# A fitted model's guesses for real and hypothetical materials (not simulated directly)

TiGeO4 (I41/a) was studied in ML-r2SCAN with spin–orbit coupling, where its spin splitting ΔEVB equals 0.00 meV. CuSbHfS4 (Imma) was studied in ML-r2SCAN with spin–orbit coupling, where its spin splitting ΔEVB equals 0.00 meV. Ba2Sr4BrN3Cl2 (P2_1) was studied in ML-r2SCAN with spin–orbit coupling, where its spin splitting ΔEVB equals 2.65 meV. Within ML-r2SCAN with spin–orbit coupling, Tl2Cu2SnS4 (Ibam) is found to have a spin splitting ΔEVB of 0.00 meV. C16H11ZnN4O3 (P-1) was studied in ML-r2SCAN with spin–orbit coupling, where its spin splitting ΔEVB equals 0.00 meV. Within ML-r2SCAN with spin–orbit coupling, Sr2SnF8 (Cm) is found to have a spin splitting ΔEVB of 0.50 meV. Tl2CeCu2Se5 (C2/m) was studied in ML-r2SCAN with spin–orbit coupling, where its spin splitting ΔEVB equals 0.00 meV. YAg3F6 (R-3c) was studied in ML-r2SCAN with spin–orbit coupling, where its spin splitting ΔEVB equals 0.00 meV. Within ML-r2SCAN with spin–orbit coupling, Si5H13ClO7 (P2_1) is found to have a spin splitting ΔEVB of 0.02 meV. Fr2Ni3O4 (Fmmm) was studied in ML-r2SCAN with spin–orbit coupling, where its spin splitting ΔEVB equals 0.00 meV. lithium trivanadate (P2_1/m) was studied in ML-r2SCAN with spin–orbit coupling, where its spin splitting ΔEVB equals 0.00 meV. Sc4H4CuBrN2S (P-1) was studied in ML-r2SCAN with spin–orbit coupling, where its spin splitting ΔEVB equals 0.00 meV. Rb3CsTe2 (R-3c) was studied in ML-r2SCAN with spin–orbit coupling, where its spin splitting ΔEVB equals 0.00 meV. Within ML-r2SCAN with spin–orbit coupling, CoHF (Pmn2_1) is found to have a spin splitting ΔEVB of 2.46 meV. Ba3Sr2Si2N6 (C2/c) was studied in ML-r2SCAN with spin–orbit coupling, where its spin splitting ΔEVB equals 0.00 meV. C14H13AgNaF4N5 (P-1) was studied in ML-r2SCAN with spin–orbit coupling, where its spin splitting ΔEVB equals 0.00 meV. Within ML-r2SCAN with spin–orbit coupling, Ca6N2Te3 (R-3c) is found to have a spin splitting ΔEVB of 0.00 meV. Within ML-r2SCAN with spin–orbit coupling, CuAs2Se4 (Cc) is found to have a spin splitting ΔEVB of 17.70 meV. Cu2GeF6 (Fmmm) was studied in ML-r2SCAN with spin–orbit coupling, where its spin splitting ΔEVB equals 0.00 meV. BiSF (Pnma) was studied in ML-r2SCAN with spin–orbit coupling, where its spin splitting ΔEVB equals 0.00 meV. CsCd2Zn2As2P (R-3m) was studied in ML-r2SCAN with spin–orbit coupling, where its spin splitting ΔEVB equals 0.00 meV. Within ML-r2SCAN with spin–orbit coupling, C18H14F2P2Si (P-1) is found to have a spin splitting ΔEVB of 0.00 meV. K6O2ICl (P1) was studied in ML-r2SCAN with spin–orbit coupling, where its spin splitting ΔEVB equals 0.06 meV. Within ML-r2SCAN with spin–orbit coupling, Sn4GeSe6 (Cc) is found to have a spin splitting ΔEVB of 36.48 meV.